According to ML-DFT-PBEsol, CrSi3 [Ibam] has a shear modulus of elasticity of 134 GPa.